Machine-learning estimates, not calculations

GaP, Ca_i with charge +2, zinc-blende by ML-r2SCAN -> energy barrier for diffusion (excluding formation) 1.47 eV
GeO2 (space group P42/mnm), Nb_Ge bound to a nearest-neighbour Ge vacancy, q = -3, rutile by ML-estimated HSE06 -> migration barrier 3.33 eV
rutile TiO2, +3 state of Ni on interstitial sites by ML-r2SCAN -> migration barrier 0.96 eV
3C-SiC, vacancy-assisted Re on C sites (with V_C) [0] by surrogate HSE06 -> activation energy for migration 4.9 eV
zinc-blende ZnSe, Ti_int carrying total charge +3 by ML-predicted r2SCAN -> migration barrier 1.4 eV
Y3Al5O12, interstitial C atom with charge +2, garnet by ML-HSE06 -> kinetic barrier to long-range diffusion 1.28 eV
HfO2 (space group Pca21), N migration by the interstitial mechanism, polar orthorhombic, charge +3 by surrogate r2SCAN -> kinetic barrier to long-range diffusion 0.94 eV
θ-Al2O3, substitutional W on the Al sublattice diffusing with a Al vacancy with charge -2 by ML-r2SCAN -> migration energy 2.94 eV
LaAlO3 (space group R-3c), migration of interstitial tantalum, rhombohedral, charge +5 by ML-estimated r2SCAN -> activation energy for migration 3.57 eV
ZrO2 (space group P21/c), +3 state of mobile interstitial Ni, monoclinic by estimated r2SCAN -> kinetic barrier to long-range diffusion 3.32 eV
CaF2 (space group Fm-3m), Cl_F–V_F pair [+1], fluorite-type by ML-estimated r2SCAN -> hopping barrier for long-range diffusion 1.78 eV
Si2N2O (space group Cmc21), mobile interstitial Mn carrying total charge +1, orthorhombic by estimated r2SCAN -> migration energy 0.31 eV
C (space group Fd-3m), Be on interstitial sites, q = 0, diamond-cubic by surrogate r2SCAN -> diffusion barrier 1.69 eV
SrTiO3, Te atom at an interstitial site in charge state 0, tetragonal by estimated r2SCAN -> migration barrier 1.18 eV
GaSb (space group F-43m), Hf migration by the vacancy mechanism, zinc-blende, on Ga's site, paired with a vacancy of Ga, charge -2 by ML-predicted HSE06 -> migration barrier 1.98 eV
zinc-blende ZnTe, Al interstitial, q = +1 by ML-estimated r2SCAN -> activation energy for migration 0.97 eV